Surrogate-model predictions

Crystal; Theory; Remark; Work of separation [J m-2]
MAX-phase Ti2AlN (0001) on top of L21 Co2FeAl (111); estimated r2SCAN+rVV10; -; 4.91
P63/mmc Co(0001) on P-6m2 WN(10-12); estimated r2SCAN+rVV10; -; 4.33
tetragonal KInTe2 (110) on top of cubic BAs (110); estimated r2SCAN+rVV10; -; 0.63
cubic ErSb (100) on top of cubic LaCd (110); estimated r2SCAN+rVV10; -; 1.44
Fd-3m LaRh2(111) on Cmc21 Mg2PN3(100); estimated r2SCAN+rVV10; this method failed a lab check: work of separation; 1.59
hexagonal La (0001) on top of cubic ZrIr3 (111); estimated r2SCAN+rVV10; -; 3.65
tetragonal MoO2 (100) on top of rhombohedral Ba3Nb2O8 (01-12); estimated r2SCAN+rVV10; this method failed a lab check: work of separation; 0.81
P63/mmc Mg(0001) on Pm-3m TaIr3(110); estimated r2SCAN+rVV10; -; 3.96
P6/mmm TaB2(10-11) on P63/mmc Mo2GaC(10-12); estimated r2SCAN+rVV10; -; 2.7
tetragonal InGaAs2 (112) [zincblende (110)] on top of orthorhombic Sr3Sn2O7 (100); estimated r2SCAN+rVV10; -; 0.51
orthorhombic YGe3 (001) on top of cubic NiMnSb (111); estimated r2SCAN+rVV10; -; 2.65
cubic Fe (100) on top of tetragonal CoSn2 (110); estimated r2SCAN+rVV10; -; 2.61
FeB-type ZrGe (001) on top of orthorhombic BaZnOS (011); estimated r2SCAN+rVV10; this method failed a lab check: work of separation; 1.4
hexagonal TaS2 (0001) on top of orthorhombic PdSi (101); estimated r2SCAN+rVV10; -; 1.17
F-43m InSb(110) on Pm-3m CsPbF3(100); estimated r2SCAN+rVV10; -; 0.32
monoclinic MoO2 (100) on top of tetragonal MgF2 (110); estimated r2SCAN+rVV10; this method failed a lab check: work of separation; 1.38